ML-r²SCAN+rVV10 gives La₄HgSe₇ (Cm) a Poisson ratio of 0.322.
ML-r²SCAN+rVV10 predicts that potassium hexafluoroaurate (KAuF₆) (R-3) has a Poisson ratio of 0.294.
ML-r²SCAN+rVV10 gives PdMn₂ (Cmc2₁) a Poisson ratio of 0.310.
ML-r²SCAN+rVV10 predicts that Sc₇WN₉ (P312) has a Poisson ratio of 0.221.